Estimates for ideal, clean interfaces

Task: estimate the ML-r2SCAN+rVV10 result for Pnma Ca2Ge(001) on I41/amd NbBO4(110).
Answer: work of separation 1.6 J/m²

Task: estimate the ML-r2SCAN+rVV10 result for an Ir (001)/YF3 (001) (β-YF3 structure) stack (remark: this method failed a lab check: a work of adhesion's change between two substrates).
Answer: work of separation 0.89 J/m²

Task: estimate the ML-r2SCAN+rVV10 result for tetragonal ZnP2 (001)/cubic AlAs (100).
Answer: work of separation 1.01 J/m²

Q: What does ML-r2SCAN+rVV10 give for half-Heusler YPtSb (110)/trigonal BiPO4 (10-10)?
A: The work of separation is 1.59 J/m².

Task: estimate the ML-r2SCAN+rVV10 result for orthorhombic FeAl6 (001)/tetragonal AlInAs2 (100) [zincblende (110)] (remark: this method failed a lab check: work of separation).
Answer: work of separation 1.28 J/m²

Q: What does ML-r2SCAN+rVV10 give for a Re (0001)/Ta-terminated TaN (0001) (tungsten carbide structure) stack (remark: this method has passed no lab check, and failed one on pairs that react)?
A: The work of separation is 6.22 J/m².

Q: What does ML-r2SCAN+rVV10 give for a NiAl (110)/RhSi (001) (FeSi structure) stack (remark: this method has passed no lab check, and failed one on pairs that react)?
A: The work of separation is 2.98 J/m².

Task: estimate the ML-r2SCAN+rVV10 result for β-Ta2N (10-10)/orthorhombic InGaN2 (010) [wurtzite (10-10)] (remark: this method failed a lab check: work of separation).
Answer: work of separation 3.14 J/m²

Task: estimate the ML-r2SCAN+rVV10 result for rock-salt ThP (100)/loellingite FeAs2 (101) (remark: this method failed a lab check: work of separation).
Answer: work of separation 2.06 J/m²

Task: estimate the ML-r2SCAN+rVV10 result for cubic La (111)/rhombohedral NaScO2 (10-14) (remark: this method failed a lab check: work of separation).
Answer: work of separation 0.92 J/m²

Task: estimate the ML-r2SCAN+rVV10 result for CrB-type TaB (010)/rock-salt InTe (111).
Answer: work of separation 2.98 J/m²

Q: What does ML-r2SCAN+rVV10 give for an In (101)/LaOCl (001) (matlockite structure) stack (remark: this method failed a lab check: a work of adhesion's change between two substrates)?
A: The work of separation is 0.29 J/m².